Compound & Symmetry & Functional & Remark & Result \\
\hline
Al(Na) alloy at 750 K & - & ML-r²SCAN & - & ΔG_seg at grain boundaries -0.77 eV \\
interface between Ag(111) and Ca-ended CaSnO₃(010) & - & ML-r²SCAN+rVV10 & this method failed a lab check & work of interfacial separation per unit area 0.75 J/m² \\
La₈B₇CrO₂₄ & P1̄, No. 2 & ML-HSE & - & predicted bandgap 5.14 eV \\
amorphous Se₃₁Ge₃₀Al₂₄Te₁₅ & - & an ML model of a learned potential & - & mass density ρm 4.38 g/cm³ \\
amorphous Se₆₇Pb₂₇Ge₆ & - & ML-r²SCAN & a learned potential made the glass & zero-frequency dielectric constant 21.1 \\
NiTe₂/1L-BiOCl junction & - & ML-r²SCAN+rVV10 & - & unrelaxed work of separation W_sep 0.23 J/m² \\
amorphous BaO-TeO₂ (molar ratio 90:10) & - & ML-r²SCAN+rVV10 & a learned potential made the glass & formation energy per atom -2.73 eV per atom \\
K₂Al₂Ga₆Te₃Se₆ & C2, No. 5 & ML-r²SCAN & - & predicted bandgap 1.88 eV \\
RbMoCl₆ & R3̄, No. 148 & ML-r²SCAN & - & electron effective mass 3.0 m_e \\
K₃TiCl₆ & P2₁/c, No. 14 & ML-r²SCAN+U+rVV10 & - & hole mass 20.3 m_e \\
Cu(111)/1L-BiOBr junction & - & ML-r²SCAN+rVV10 with HSE06 band edges & this method failed a lab check & n-SBH -0.41 eV \\
Zr₃Cu₄Si₂/GaAs(001) & - & ML-r²SCAN & - & interfacial energy 0.27 J/m² \\